Properties predicted by machine learning:

La3GaP4 (Cmc2_1) / ML-r2SCAN+rVV10 / density 4.98 g cm⁻³
RbNaZnS2 (C2/c) / ML-r2SCAN+rVV10 / density 3.25 g cm⁻³
Li2CdCeF8 (I-4m2) / ML-HSE06 hybrid DFT / density 4.58 g cm⁻³
SrLaZnSi3 (Cmmm) / ML-r2SCAN meta-GGA / density 4.66 g cm⁻³
LiPuF4 (P4/mmm) / ML-r2SCAN+U / density 6.66 g cm⁻³
Ra3MnReF12 (P1) / ML-r2SCAN+U / density 6.87 g cm⁻³
CoAg4SbSe2S3 (P-1) / ML-r2SCAN meta-GGA / density 5.81 g cm⁻³
Cu2CdTiTe4 (P-42m) / ML-r2SCAN meta-GGA / density 5.71 g cm⁻³
Ag2ZnSiS4 (P1) / ML-r2SCAN meta-GGA / density 4.34 g cm⁻³
InPS2 (R-3m) / ML-r2SCAN+rVV10 / density 3.84 g cm⁻³
Ta2Hf2C3 (C2/m) / ML-DFT (PBEsol) / density 13.7 g cm⁻³
Ca2Ga2SiO6(OH)2 (I-42m) / ML-r2SCAN meta-GGA / density 3.55 g cm⁻³
Sc3Ge (I4/mmm) / ML-r2SCAN meta-GGA / density 4.11 g cm⁻³
Ba2Ir2Ta3 (C2/m) / ML-r2SCAN meta-GGA / density 11.2 g cm⁻³
ScTaCoCu (F-43m) / ML-r2SCAN meta-GGA / density 9.5 g cm⁻³
NaMn(PO4)2 (Cc) / ML-r2SCAN+U / density 3.08 g cm⁻³